Output of a DFT surrogate for real and hypothetical materials (not calculations).

With ML-r2SCAN, we obtain for ScMo2O6 (P42/mnm) an estimated band gap of 0.0 eV.